{"formula": "TaAl2In2Ga6", "sg": "#8", "xc": "ML-r2SCAN", "predicted band gap [eV]": 0.0}
{"formula": "(111) AgPd(SO4)2 surface", "sg": "#12", "xc": "ML-r2SCAN", "ionization potential [eV]": 7.4}
{"formula": "amorphous Ge57B38P5 oxide", "xc": "ML-r2SCAN+rVV10", "remark": "a learned potential made the glass", "density [g/cm³]": 3.0}
{"formula": "Se2S", "sg": "P2/c", "xc": "ML-r2SCAN, quasi-harmonic to first order", "mean linear thermal expansion at 300 K by r2SCAN [10⁻⁶/K]": 24}
{"formula": "Ga4C2SeS", "sg": "#82", "case": "substitutional Ru impurity at the Ga site (Ru_Ga)", "xc": "ML-r2SCAN with HSE06 band edges", "remark": "further charges may be stable", "transition level above valence band (+1/0) [eV]": 1.0}
{"formula": "Sc4AgCd3", "sg": "P4/mmm", "case": "(001) surface", "xc": "ML-r2SCAN", "work function [eV]": 3.7}
{"formula": "K2CoO2", "sg": "#60", "case": "antisite K on the Co sublattice (K_Co)", "xc": "ML-DD-RSH-CAM", "remark": "further charges may be stable", "transition level above valence band (0/-1) [eV]": 3.3}
{"formula": "amorphous Zr0.9Si0.1O1.22N0.52 on InGaAs2", "xc": "ML-r2SCAN with hybrid band edges", "remark": "a learned potential made the glass; this method failed a lab check", "electron barrier [eV]": 1.8}
{"formula": "glassy Zr56B36Co8", "xc": "ML-r2SCAN", "remark": "a learned potential made the glass", "formation energy [eV/atom]": -0.3}
{"formula": "Si0.89Zr0.11O0.71N0.86 glass", "xc": "ML-r2SCAN+rVV10", "remark": "a learned potential made the glass", "Young's modulus [GPa]": 165}
{"formula": "BaSi2O2", "sg": "#164", "xc": "ML-r2SCAN+rVV10", "bulk modulus [GPa]": 83}
{"formula": "HfO2–B2O3–P2O5 glass (78 mol% HfO2, 12.2 mol% B2O3, 9.8 mol% P2O5)", "xc": "ML-r2SCAN+rVV10", "remark": "a learned potential made the glass", "Young's modulus [GPa]": 104}
{"formula": "Fe6GaGe", "sg": "#194", "xc": "ML-r2SCAN", "plasma frequency [eV]": 4.5}
{"formula": "CaHPO3·H2O", "sg": "#14", "xc": "ML-HSE06", "predicted band gap [eV]": 7.8}
{"formula": "Ca3Ta electrode on a-ZrO2", "xc": "ML-r2SCAN", "remark": "a learned potential made the glass", "unrelaxed work of separation [J/m²]": 3.5}
{"formula": "Cu2Si", "sg": "Fm-3m", "xc": "ML-r2SCAN", "formation energy [eV per atom]": 0.1}